IrMoS5 (space group P2_1, No. 4) / ML-r2SCAN+rVV10 / total magnetic moment per atom: 0.00 μB/atom
La6In3Ni5Pt (space group P-62m) / ML-r2SCAN / total magnetic moment per atom: 0.00 μB/atom